Machine-learning estimates, not calculations

formula & functional & remark & result \\
\hline
Ag2SeO4(011) (Fddd)/SrN6(011) (Fddd) & estimated r2SCAN+rVV10 & - & interface separation energy 0.78 J/m^2 \\
TbAs(100) (Fm-3m)/Cu2SnTe3(010) (Imm2) & estimated r2SCAN+rVV10 & - & interface separation energy 0.57 J/m^2 \\
F-43m VFeSb(110) on P4/nmm BaHfN2(001) & estimated r2SCAN+rVV10 & - & interface separation energy 0.83 J/m^2 \\
Fm-3m Ag(110) on Im-3m Nb(100) & estimated r2SCAN+rVV10 & - & interface separation energy 3.09 J/m^2 \\
Cr2AlC(0001) (P63/mmc)/Cu3Sn(100) (Pmmn) & estimated r2SCAN+rVV10 & - & interface separation energy 4.2 J/m^2 \\
ZrTe5(010) (Cmcm)/CaF2(111) (Fm-3m) & estimated r2SCAN+rVV10 & this method failed a lab check: work of separation & interface separation energy 0.18 J/m^2 \\
LiCl(100) (Fm-3m)/Ba2ZnN2(001) (I4/mmm) & estimated r2SCAN+rVV10 & - & interface separation energy 0.43 J/m^2 \\
TaN(10-10) (P-6m2)/Hf5Te4(110) (I4/m) & estimated r2SCAN+rVV10 & - & interface separation energy 1.54 J/m^2 \\
InTe(100) (Fm-3m)/CsO(010) (Immm) & estimated r2SCAN+rVV10 & this method failed a lab check: work of separation & interface separation energy 0.49 J/m^2 \\
Ti2GaN(0001) (P63/mmc)/TlBiS2(01-12) (R-3m) & estimated r2SCAN+rVV10 & this method failed a lab check: work of separation & interface separation energy 2.82 J/m^2 \\
MnSb(10-10) (P63/mmc)/Ta2C(10-10) (P-3m1) & estimated r2SCAN+rVV10 & - & interface separation energy 3.19 J/m^2 \\
Fm-3m Co2MnGe(110) on Fm-3m NaH(100) & estimated r2SCAN+rVV10 & this method failed a lab check: work of separation & interface separation energy 0.97 J/m^2 \\
P6/mmm YbSi2(10-11) on Fd-3m LaPt2(110) & estimated r2SCAN+rVV10 & - & interface separation energy 2.57 J/m^2 \\
CaSe(100) (Fm-3m)/Mg3P2(100) (Ia-3) & estimated r2SCAN+rVV10 & - & interface separation energy 0.6 J/m^2 \\
NiB(110) (Cmcm)/Cu2O(110) (Pn-3m) & estimated r2SCAN+rVV10 & this method failed a lab check: work of separation & interface separation energy 2.29 J/m^2 \\
TiAl(001) (P4/mmm)/TaSe3(001) (P21/m) & estimated r2SCAN+rVV10 & - & interface separation energy 3.38 J/m^2 \\
MoC(11-20) (P-6m2)/RbLaSe2(0001) (R-3m) & estimated r2SCAN+rVV10 & this method failed a lab check: work of separation & interface separation energy 0.3 J/m^2 \\
Sc2C(0001) (P-3m1)/Ta3B2(110) (P4/mbm) & estimated r2SCAN+rVV10 & - & interface separation energy 3.75 J/m^2 \\
R-3c IrF3(01-12) on I-42m Ag2BaGeS4(110) & estimated r2SCAN+rVV10 & - & interface separation energy 1.56 J/m^2 \\
Ti5Si4(101) (P41212)/Ti9Se2(010) (Pbam) & estimated r2SCAN+rVV10 & - & interface separation energy 2.92 J/m^2 \\
Pnma PdSi(011) on Fm-3m Rh(111) & estimated r2SCAN+rVV10 & - & interface separation energy 3.85 J/m^2 \\
GeO2(10-10) (P3121)/Zn2PN3(100) (Cmc21) & estimated r2SCAN+rVV10 & - & interface separation energy 2.41 J/m^2 \\
YPd3(100) (Pm-3m)/TaNi3(001) (Pmmn) & estimated r2SCAN+rVV10 & - & interface separation energy 3.49 J/m^2 \\
Mg(0001) bonded to M′-fergusonite-type YTaO4(−111) & estimated r2SCAN+rVV10 & this method failed a lab check: a work of adhesion's change between two substrates & work of interfacial separation per unit area 0.71 J/m^2 \\